Within ML-DD-RSH-CAM, a Li-on-Zn substitution in ZnSc2O4 [Fd-3m] (remark: further charges may be stable) is found to have a (−1/0) defect level above the top of the valence band of 1.44 eV.
Within ML-HSE06 + spin-orbit coupling, the InAs0.5P0.5/In0.8125Ga0.1875As0.25P0.75 heterojunction on a (001) In0.375Ga0.625As substrate (remark: this method failed a lab check) is found to have a valence-band offset (InAs0.5P0.5 minus In0.8125Ga0.1875As0.25P0.75) of 0.22 eV.
Within ML-r2SCAN+rVV10, amorphous Sb35Si42Pb23 (remark: a learned potential made the glass) is found to have an elastic modulus (E) of 43.2 GPa.
amorphous Ge–Sb–Te–Se (47 at.% Ge, 15 at.% Sb, 25 at.% Te and 13 at.% Se) was studied in an ML model of a learned potential, where its volumetric mass density equals 5.26 g/cc.
YSc2AlS6 [R3] was studied in ML-r2SCAN meta-GGA, where its static k value equals 19.1.
Within ML-r2SCAN+rVV10 with HSE06 band edges, V2AlC(0001) [P6_3/mmc] on top of ZnRh2O4(100) [Fd-3m] (remark: this method failed a lab check) is found to have an electron Schottky barrier of 1.54 eV.
the ZrIr2–diamond(110) interface was studied in ML-r2SCAN with HSE06 band edges (remark: this method failed a lab check), where its electron Schottky barrier equals 4.24 eV.
BaBi2PdO5 [P4/mbm] was studied in ML-r2SCAN and HSE06, where its static k value equals 29.1.
amorphous Cu88Ti12 oxide was studied in ML-r2SCAN with HSE06's shift (remark: a learned potential made the glass; this method failed a lab check), where its estimated Tauc gap equals 3.36 eV.
Within ML-r2SCAN+rVV10, amorphous Zr45Hf28Y19Nb8 oxide (remark: a learned potential made the glass) is found to have an elastic modulus (E) of 133 GPa.
Within an ML model of the study of adsorption in HSE06+D4 (starting from r2SCAN's structures), Ca3Si2Ni3Ag (21-30) [P3] is found to have an adsorption energy E_ads of HCOO calculated using HSE06 with the D4 dispersion correction of -3.57 eV.
NaCa2In2CuSeS4 [P21/m] was studied in ML-HSE06 hybrid DFT, where its estimated band gap equals 1.97 eV.
Within ML-r2SCAN+U, Na3Mg2CrO6 [Cc] is found to have an electron effective mass m* of 7.4 mₑ.
crystalline Mo3Mg on a-ZrO2 was studied in ML-r2SCAN meta-GGA (remark: a learned potential made the glass; this method failed a lab check), where its effective work function equals 3.75 eV.
Within ML-r2SCAN meta-GGA, MgIn2SiN4 [Pnma] is found to have a ΔHf of -0.66 eV atom⁻¹.
A Cd-on-Ge substitution in Rb2GeSe3 [P-1] was studied in an ML model of the study of a defect (r2SCAN+rVV10, against HSE06's band edges) (remark: further charges may be stable), where its defect formation enthalpy at mid-gap EF under the growth conditions most favourable to the defect equals 1.08 eV.
A Te vacancy in IrAsTe [P2_13] was studied in ML-r2SCAN with HSE06 band edges (remark: further charges may be stable), where its (0/+1) defect level above the top of the valence band equals 0.66 eV.
Na3Sc2Cl9 (0001) [R-3c] was studied in ML-r2SCAN+rVV10, where its surface formation energy equals 0.18 J m⁻².
Within ML-r2SCAN with hybrid band edges, the a-B0.9Al0.1O1.5/GaN insulator-semiconductor interface (remark: a learned potential made the glass; this method failed a lab check) is found to have a conduction-band offset (B0.9Al0.1O1.5 minus GaN) of 4.66 eV.
amorphous Ge–Se–S (21 at.% Ge, 31 at.% Se and 48 at.% S) was studied in ML-r2SCAN+rVV10 (remark: a learned potential made the glass), where its formation energy per atom equals -0.13 eV atom⁻¹.
Within ML-r2SCAN meta-GGA, the a-SiO2/a-HfO2 heterostructure with a ternary oxide interlayer of 75 cation% Cs and 25 cation% Ra (remark: a learned potential made the glass; this method failed a lab check; the HfO2 is largely crystalline) is found to have a Vth change of -2.056 V.
AgCu2TaS4 [P-42m] was studied in ML-r2SCAN meta-GGA, where its G equals 19.3 GPa.
Within ML-r2SCAN+rVV10, Y5AgS8 [Fd-3m] is found to have an electron effective mass m* of 0.51 mₑ.
Sb4GeS3 (1 0 0) [I4/mmm] was studied in ML-DFT (PBEsol), where its work function equals 4.33 eV.
Within ML-r2SCAN meta-GGA, amorphous Si-Ca-Hf-O-N (cation ratio Si:Ca:Hf = 62:23:15, N/(N+O) = 0.41) (remark: a learned potential made the glass) is found to have a static dielectric constant ε0 of 10.3.
Ti3Al(0001) [P6_3/mmc] on Cu(100) [Fm-3m], coincidence cell 2 was studied in ML-r2SCAN+rVV10 (remark: this method failed a lab check), where its work of separation equals 3.93 J m⁻².
PbC2O4 [C2/c] was studied in ML-HSE06 hybrid DFT, where its estimated band gap equals 4.47 eV.
Within ML-r2SCAN meta-GGA, Zr2GaCd (0 0 1) [P4mm] is found to have a surface formation energy of 1.04 J m⁻².
the Pd5B2–Ga2AsSb(001) interface was studied in ML-r2SCAN meta-GGA, where its interfacial energy per unit area (γ_int) equals 0.28 J m⁻².
Within ML-r2SCAN+rVV10, amorphous B50Al24Ta16Si10 oxide (remark: a learned potential made the glass) is found to have a volumetric mass density of 3.34 g/cc.
Within ML-r2SCAN+rVV10, K3NaTl4Br8 [R-3m] is found to have a hole effective mass of 1.28 mₑ.
CoPd3Sb8 [R-3] was studied in ML-r2SCAN meta-GGA, where its ΔHf equals -0.26 eV atom⁻¹.